# Predictions of a model fitted to DFT for materials that may not exist

the tetragonal La6Ni2Bi8Pt5(107) surface (I4/mmm) was studied in ML-r²SCAN+rVV10, where its E_surf equals 1.0 J/m2. Within ML-r²SCAN+rVV10, the Ca(001)/Mo-terminated Mo3Si(001) interface (remark: this method failed a lab check) is found to have an ideal work of separation of 2.1 J/m2.